Estimates for ideal, clean interfaces

According to ML-predicted r2SCAN+rVV10, Ccce AuSn4(010) on Fd-3m LiZn(100) has a work of separation of 1.6 J m⁻².
According to ML-predicted r2SCAN+rVV10, a Ni3Si(110)/TaN(10-11) [P-6m2] junction has a work of separation of 4.6 J m⁻².